Machine-learning estimates, not calculations

Compound; Space group; Case; Functional; Result
monoclinic HfO2; P21/c; nearest-neighbour pair of the Sc-on-Hf substitution and a single Ta atom replacing Hf; surrogate HSE06; binding energy (positive if they attract) (Sc_Hf(-1) + Ta_Hf(+1) → Sc_Hf–Ta_Hf(0)) 0.29 eV
4H-SiC; P63mc; substitutional O on the C site and a single Mg atom replacing C on neighbouring sites; ML-predicted HSE06; pair binding energy (Mg_C(-2) + O_C(0) → Mg_C–O_C(-2)) 1.45 eV